According to ML-r2SCAN, ZrMn2B4 (zirconium manganese boride) (Immm) has a vibrational free energy (600 K) of 0 meV/atom.
According to ML-r2SCAN+rVV10 with HSE06 band edges, Pnnm CuSe2(101) on P21212 As2SO6(001) (remark: this method failed a lab check) has a hole barrier of 2.70 eV.
At the ML-r2SCAN level, BaGaPaO5 (P-1) shows a strongest infrared line's intensity of 1205 km/mol.
At the ML-r2SCAN+U level, Li9Te5W2O3 (R-3m) shows a mean sound speed of 2.47 km/s.
According to ML-r2SCAN shifted to the HSE06 gap, Ca2Y2Lu2Cu2PtO12 (P-1) has a refractive index at 589 nm of 2.18.
According to ML-r2SCAN, intermetallic Sc4Ru3Ag (R-3m) has an interband ε2 (1 eV) of 33.4.
According to ML-r2SCAN, CoTa2O6 (cobalt tantalum oxide) (C2/c) has a minimum lattice thermal conductivity of 1.22 W/(m K).
At the ML-r2SCAN+rVV10 with HSE06 band edges level, an Ag(i) center in RbAg2Se2 (rubidium silver selenide) (I41/amd) (at the chemical potential limit most favorable to the defect) (remark: further charges may be stable) shows a formation energy with Fermi level at valence band top (charge 0) of 1.13 eV.